According to ML-r2SCAN, triclinic Mg6Ca6Te3S3N4 [No. 2] has an electron-polaron mass m_pol of 0.81 m_e.
At the ML-r2SCAN level, monoclinic SiAg2Bi4Te4S5 [No. 9] shows an electron-polaron mass m_pol of 0.380 m_e.
At the ML-r²SCAN+rVV10 and r²SCAN level, rhombohedral SiScSe3 [No. 148] shows an electron-polaron mass m_pol of 1.24 m_e.
According to ML-r2SCAN, triclinic SnHfY2CaSe7 [No. 2] has an electron-polaron mass m_pol of 1.05 m_e.
At the ML-r²SCAN+rVV10 and r²SCAN level, orthorhombic GeAsSe [No. 52] shows an electron-polaron mass m_pol of 0.48 m_e.
At the ML-r²SCAN+rVV10 and r²SCAN level, orthorhombic FeLiCsS2 [No. 67] shows an electron-polaron mass m_pol of 2.68 m_e.
According to ML-r²SCAN+rVV10 and r²SCAN, tetragonal GaBaBS4 [No. 125] has an electron-polaron mass m_pol of 0.62 m_e.
At the ML-r²SCAN+rVV10 and r²SCAN level, rhombohedral HoRbS2 [No. 166] shows an electron-polaron mass m_pol of 0.76 m_e.